These calculated values have been blurred a little, so none is exact

| formula | symmetry | system | theory | remark | result |
|---|---|---|---|---|---|
| 4H-SiC | P63mc | F on C's site next to interstitial F | approximate HSE06 hybrid DFT | - | complex binding energy (> 0 is attractive) for (F_{C}-F_{i})^• formed from F_{C}^•• + F_{i}′ 4 eV |
| magnesia | Fm-3m, No. 225 | vacancy–Ti complex (VMg–TiMg) | approximate HSE06 hybrid DFT | - | (1-/2-) thermodynamic transition level above the valence band edge 5.84 eV |
| silicon-I | - | O–Au complex (O_{i}–Au_{Si}) | approximate HSE06 hybrid DFT | - | complex binding energy (> 0 is attractive) for (Au_{Si}-O_{i})^× formed from Au_{Si}^× + O_{i}^× 0.01 eV |
| o-hafnia | Pca21, No. 29 | O–Ti complex (O_{i}–Ti_{Hf}) | approximate HSE06 hybrid DFT | - | (2+/0) thermodynamic transition level above the valence band edge 0.95 eV |
| β-silicon nitride | - | Ga diffusing interstitially, charge state +1 | approximate r2SCAN meta-GGA | - | migration energy along [0 0 1] 0.03 eV |
| diamond (carbon) | - | Si–vacancy pair (VC–SiC) | approximate HSE06 hybrid DFT | - | complex binding energy (> 0 is attractive) for (Si_{C}-Va_{C})^• formed from Si_{C}^× + Va_{C}^• 4.31 eV |
| GaP | F-43m | vanadium migration by the interstitial mechanism, zinc-blende, charge 0, unpaired electrons: 5 | approximate r2SCAN meta-GGA | - | 3D migration barrier 1.04 eV |
| ZrSiO4 | I41/amd | F on O's site next to a vacancy of Zr | approximate HSE06 hybrid DFT | the host may rearrange around F_O–v_Zr(+1); the host may rearrange around v_Zr(0) | complex binding energy (> 0 is attractive) for (F_{O}-Va_{Zr})^• formed from F_{O}^• + Va_{Zr}^× 1.34 eV |